Machine-learning estimates for known or invented materials

According to ML-r2SCAN, neutral Va_P in HgP₂ (space group Pna2₁, #33) (P-rich) has a defect formation energy of 1.97 eV.
At the ML-r2SCAN level, neutral Va_Fe in FeGeNi (space group P6₃/mmc, #194) (Fe-rich) shows a defect formation energy of 0.05 eV.
At the ML-r2SCAN level, neutral Va_Mg in BaMg₂Si₂ (space group P2₁/m, #11) (Mg-rich) shows a defect formation energy of 1.47 eV.
According to ML-r2SCAN+rVV10, neutral Va_Er in Au₃Bi₄Er₃ (space group I-43d, #220) (Er-rich) has a defect formation energy of 3.89 eV.
According to ML-r2SCAN+rVV10, neutral Va_Se in InSe₃Si (space group R-3, #148) (Se-rich) has a defect formation energy of 2.42 eV.
At the ML-r2SCAN level, neutral Va_O in BCuO₃ (space group R-3, #148) (O-rich) shows a defect formation energy of 1.78 eV.
At the ML-r2SCAN+rVV10 level, a neutral Se vacancy in Tb3Se4 (space group I-43d) (Se-rich) shows a defect formation energy of 3.70 eV.
At the ML-r2SCAN+U level, neutral Va_O in tetragonal neodymium orthovanadate (O-rich) shows a defect formation energy of 5.76 eV.
According to ML-r2SCAN, a neutral F vacancy in CsMgPdF5 (space group Imma) (F-rich) has a defect formation energy of 4.18 eV.
At the ML-r2SCAN level, neutral Va_S in As₂HgNa₂Ra₃S₂ (space group P-3m1, #164) (S-rich) shows a defect formation energy of 4.85 eV.
According to ML-r2SCAN, neutral Va_O in CdO₄₇Sb₃₂ (space group P1, #1) (O-rich) has a defect formation energy of 1.87 eV.
At the ML-r2SCAN level, neutral Va_As in AsLu₃Se₃ (space group I4₁32, #214) (As-rich) shows a defect formation energy of 4.01 eV.